These calculated values have been blurred a little, so none is exact

Q: What does approximate r2SCAN give for the interstitial Al atom in the +3 charge state in bixbyite In2O3?
A: The long-range migration barrier (in all three dimensions) is 1.73 eV.

Task: estimate the approximate HSE06 result for a complex of Li substituting for Zn and a Sn atom occupying a Ga site in crystalline InGaZnO4, with Ga and Zn ordered in rows.
Answer: neutral binding energy 3 eV